These calculated values have been blurred a little, so none is exact.

In approximate r²SCAN with HSE06 band edges, the p-type Schottky barrier associated with the TiSi–β-Ga2O3(001) interface (remark: this method failed its lab check) is 3.66 eV.
Our approximate r²SCAN with HSE06 band edges estimate of the p-type Schottky barrier for the V3Si–Si(110) interface, with C segregated at the interface (remark: this method failed its lab check) is 0.93 eV.
Next is the Au–AlGaSb2(001) interface (remark: this method failed a lab check: a barrier's change between two contacts on one III–V crystal; this method failed a lab check: a barrier's change between two nitrides or other such compounds on Si or Ge), where approximate r²SCAN with HSE06 band edges puts the p-type Schottky barrier at 0.1 eV.
Question: For a P4/nmm ZrS(001) contact to P-31m Li2ZrF6(20-21) (remark: this method failed a lab check: a barrier's change between two metals on one substrate), what is the p-type Schottky barrier in approximate r²SCAN+rVV10 with HSE06 band edges? Answer: 8.1 eV.
According to approximate r²SCAN with HSE06 band edges, the p-type Schottky barrier for crystalline Ti3ZrC4 on top of amorphous ZrO2, with 4.5 O/nm² at the interface (remark: a learned potential made the glass; doubtful) equals 4.77 eV.
The short answer is that the approximate r²SCAN with HSE06 band edges p-type Schottky barrier for the Pd3B–SiGe(001) interface (remark: this method failed its lab check) is about 0.7 eV.
The short answer is that the approximate r²SCAN with HSE06 band edges p-type Schottky barrier for the VSb2–GaN(0001) interface (remark: this method failed its lab check) is 2.44 eV.
With exchange and correlation described by approximate r²SCAN with HSE06 band edges, the p-type Schottky barrier for the Ta–InAlAs2(001) interface (remark: this method failed a lab check: a barrier's change between two contacts on one III–V crystal; this method failed a lab check: a barrier's change between two nitrides or other such compounds on Si or Ge) is about 1.37 eV.
Going by approximate r²SCAN+rVV10 with HSE06 band edges, the p-type Schottky barrier for a P4/mmm CoPt(100) contact to Fdd2 Ag2O3(110) (remark: this method failed a lab check: a barrier's change between two metals on one substrate) should be 1.7 eV.
Our approximate r²SCAN with HSE06 band edges estimate of the p-type Schottky barrier for ScSe on GaN(0001) (remark: this method failed its lab check) is 2.4 eV.
The approximate r²SCAN with HSE06 band edges prediction for the p-type Schottky barrier of largely disordered MgPt on top of amorphous HfSiO4 (remark: a learned potential made the glass; doubtful) is about 5.19 eV.
For a P63/mmc AuSn(0001) contact to Immm RbO(011) (remark: this method failed a lab check: a barrier's change between two metals on one substrate), the approximate r²SCAN+rVV10 with HSE06 band edges p-type Schottky barrier is 1.1 eV.
